These calculated values have been blurred a little, so none is exact

Formula	Case	Theory	Ε(-1/-2) − E_V [eV]
monoclinic HfO2	V_O-H_i pair	approximate HSE06	5.63